Estimated by a model fitted to DFT

Q: What does ML-estimated HSE06 give for Sn$_\text{i}$ migration in corundum aluminium oxide [R$\bar{3}$c] (2+ charge state)?
A: The migration barrier is 2.6 eV.

Q: What does ML-predicted HSE06 give for the (Zn$_\text{Al}$–Ta$_\text{Al}$) defect complex in AlN (aluminum nitride) (remark: shallow levels aren't counted)?
A: The (+/0) defect level above the top of the valence band is 4.08 eV.

Q: What does ML-HSE06 give for the (V$_\text{Ga}$–Sc$_\text{Ga}$) defect complex in GaAs (gallium(III) arsenide)?
A: The E$_{bind}$ (positive = bound) for Fermi level in the middle of the gap is 0.16 eV.

Q: What does ML-HSE06 give for the (C$_\text{i}$–Ge$_\text{C}$) defect complex in 4H-silicon carbide?
A: The E$_{bind}$ (positive = bound) for (Ge$_\text{C}$-C$_\text{i}$)[2+] formed from Ge$_\text{C}$[0] + C$_\text{i}$[2+] is 0.95 eV.